Q: What does ML-DFT (r2SCAN) give for Bi3Lu/a-ZrO2, interfacial oxygen 4.5 nm⁻² (remark: a learned potential made the glass; this method failed a lab check)?
A: The effective work function (EWF) is 4.10 eV.

Q: What does ML-DFT (r2SCAN) give for Re3Cd/a-HfO2 (remark: a learned potential made the glass; this method failed a lab check)?
A: The effective work function (EWF) is 3.91 eV.

Task: estimate the ML-DFT (r2SCAN) result for crystalline V3MoN4/a-Al2O3 (remark: a learned potential made the glass; this method failed a lab check).
Answer: effective work function (EWF) 3.81 eV

Task: estimate the ML-DFT (r2SCAN) result for largely disordered Re3Y/a-Al2O3, interfacial oxygen 4.5 nm⁻² (remark: a learned potential made the glass; this method failed a lab check).
Answer: effective work function (EWF) 3.65 eV

Q: What does ML-DFT (r2SCAN) give for crystalline Nb3ScC4/a-ZrO2, interfacial oxygen 2 nm⁻² (remark: a learned potential made the glass; this method failed a lab check)?
A: The effective work function (EWF) is 3.63 eV.

Task: estimate the ML-DFT (r2SCAN) result for Hf3Sr/a-ZrO2 (remark: a learned potential made the glass; this method failed a lab check).
Answer: effective work function (EWF) 3.54 eV

Q: What does ML-DFT (r2SCAN) give for Mg3Ta on amorphous ZrO2 (remark: a learned potential made the glass; this method failed a lab check)?
A: The effective work function (EWF) is 3.52 eV.

Task: estimate the ML-DFT (r2SCAN) result for TaFe/a-ZrO2 (remark: a learned potential made the glass; this method failed a lab check).
Answer: effective work function (EWF) 3.96 eV

Q: What does ML-DFT (r2SCAN) give for WIr/a-SiO2 (remark: a learned potential made the glass; this method failed a lab check)?
A: The effective work function (EWF) is 4.47 eV.

Task: estimate the ML-DFT (r2SCAN) result for MoRh/a-SiO2 (remark: a learned potential made the glass; this method failed a lab check).
Answer: effective work function (EWF) 4.33 eV

Task: estimate the ML-DFT (r2SCAN) result for CaZr on amorphous Al2O3 with 7 O/nm² between them (remark: a learned potential made the glass; this method failed a lab check).
Answer: effective work function (EWF) 3.17 eV

Task: estimate the ML-DFT (r2SCAN) result for Cd3Tl/a-ZrO2 (remark: a learned potential made the glass; this method failed a lab check).
Answer: effective work function (EWF) 3.89 eV